{"compound": "amorphous Cu66Al34", "method": "ML-r2SCAN", "remark": "a learned potential made the glass", "dens. [g/cm^3]": 6.6}
{"compound": "glassy As0.44Te0.39Ti0.17", "method": "ML-r2SCAN+rVV10", "remark": "a learned potential made the glass", "dens. [g/cm^3]": 5.1}
{"compound": "glassy Si0.4Al0.32Ca0.28O1.56", "method": "ML-r2SCAN+rVV10", "remark": "a learned potential made the glass", "dens. [g/cm^3]": 2.7}
{"compound": "glassy hafnium silicon oxynitride (Si/(Hf+Si) = 0.47, N/(N+O) = 0.11)", "method": "ML-r2SCAN+rVV10", "remark": "a learned potential made the glass", "dens. [g/cm^3]": 6.2}
{"compound": "amorphous Y69P31 oxynitride with 65% N", "method": "ML-r2SCAN+rVV10", "remark": "a learned potential made the glass", "dens. [g/cm^3]": 4.7}
{"compound": "glassy silicon zirconium oxynitride (Zr/(Si+Zr) = 0.19, N/(N+O) = 0.14)", "method": "ML-r2SCAN+rVV10", "remark": "a learned potential made the glass", "dens. [g/cm^3]": 2.9}
{"compound": "glassy P0.91Nb0.09", "method": "ML-r2SCAN", "remark": "a learned potential made the glass", "dens. [g/cm^3]": 3.6}
{"compound": "amorphous Nb23Se77", "method": "ML-r2SCAN+rVV10", "remark": "a learned potential made the glass", "dens. [g/cm^3]": 4.6}
{"compound": "glassy Fe0.62Sc0.24N0.14", "method": "ML-r2SCAN", "remark": "a learned potential made the glass", "dens. [g/cm^3]": 5.8}
{"compound": "glassy Fe0.44Si0.3B0.18P0.08", "method": "ML-r2SCAN", "remark": "a learned potential made the glass", "dens. [g/cm^3]": 5.8}
{"compound": "glassy Se0.27Ag0.26Te0.24Sb0.23", "method": "ML-r2SCAN+rVV10", "remark": "a learned potential made the glass", "dens. [g/cm^3]": 6.4}
{"compound": "glassy P0.4Ca0.37Si0.23O1.83", "method": "ML-r2SCAN+rVV10", "remark": "a learned potential made the glass", "dens. [g/cm^3]": 2.8}
{"compound": "glassy Si0.48Te0.3Se0.22", "method": "ML-r2SCAN+rVV10", "remark": "a learned potential made the glass", "dens. [g/cm^3]": 3.7}
{"compound": "melt-quenched amorphous Fe0.86B0.09Ga0.05", "method": "ML-r2SCAN", "remark": "a learned potential made the glass", "dens. [g/cm^3]": 7.5}
{"compound": "amorphous Ge24In26Se50", "method": "ML-r2SCAN+rVV10", "remark": "a learned potential made the glass", "dens. [g/cm^3]": 5.3}
{"compound": "amorphous Al61Zr33Mg6 oxide", "method": "ML-r2SCAN+rVV10", "remark": "a learned potential made the glass", "dens. [g/cm^3]": 4.1}
{"compound": "glassy silicon boron oxynitride (B/(Si+B) = 0.21, N/(N+O) = 0.16)", "method": "ML-r2SCAN+rVV10", "remark": "a learned potential made the glass", "dens. [g/cm^3]": 2.2}
{"compound": "amorphous Ta66Si19Hf15 oxide", "method": "ML-r2SCAN+rVV10", "remark": "a learned potential made the glass", "dens. [g/cm^3]": 6.7}
{"compound": "amorphous Al69K16Si15 oxide", "method": "ML-r2SCAN+rVV10", "remark": "a learned potential made the glass", "dens. [g/cm^3]": 2.7}
{"compound": "melt-quenched amorphous Fe0.62Ta0.23Ni0.15", "method": "ML-r2SCAN", "remark": "a learned potential made the glass", "dens. [g/cm^3]": 10.9}
{"compound": "glassy Si0.76Zr0.16Al0.08O1.96", "method": "ML-r2SCAN+rVV10", "remark": "a learned potential made the glass", "dens. [g/cm^3]": 2.7}
{"compound": "amorphous Si60Hf40 oxide", "method": "ML-r2SCAN+rVV10", "remark": "a learned potential made the glass", "dens. [g/cm^3]": 4.8}
{"compound": "glassy B0.5Si0.45Mg0.05O1.7", "method": "ML-r2SCAN+rVV10", "remark": "a learned potential made the glass", "dens. [g/cm^3]": 2.1}
{"compound": "amorphous P11Se77Te12", "method": "ML-r2SCAN+rVV10", "remark": "a learned potential made the glass", "dens. [g/cm^3]": 4.3}
{"compound": "glassy Si0.78Nb0.17Al0.05O2.06", "method": "ML-r2SCAN+rVV10", "remark": "a learned potential made the glass", "dens. [g/cm^3]": 2.6}
{"compound": "amorphous Hf56Fe25Ta19 oxide", "method": "ML-r2SCAN+rVV10", "remark": "a learned potential made the glass", "dens. [g/cm^3]": 8.4}
{"compound": "melt-quenched amorphous Fe0.54Ni0.27B0.19", "method": "ML-r2SCAN", "remark": "a learned potential made the glass", "dens. [g/cm^3]": 7.7}
{"compound": "glassy Te0.81Ti0.19", "method": "ML-r2SCAN+rVV10", "remark": "a learned potential made the glass", "dens. [g/cm^3]": 5.4}
{"compound": "glassy Si0.41Al0.4P0.19O1.9", "method": "ML-r2SCAN+rVV10", "remark": "a learned potential made the glass", "dens. [g/cm^3]": 2.4}
{"compound": "glassy Te0.33Ge0.24Sb0.23S0.2", "method": "ML-r2SCAN+rVV10", "remark": "a learned potential made the glass", "dens. [g/cm^3]": 5.1}
{"compound": "glassy silicon tantalum oxynitride (Ta/(Si+Ta) = 0.17, N/(N+O) = 0.53)", "method": "ML-r2SCAN+rVV10", "remark": "a learned potential made the glass", "dens. [g/cm^3]": 4.1}
{"compound": "melt-quenched amorphous Fe0.72Co0.18Ba0.1", "method": "ML-r2SCAN", "remark": "a learned potential made the glass", "dens. [g/cm^3]": 6.9}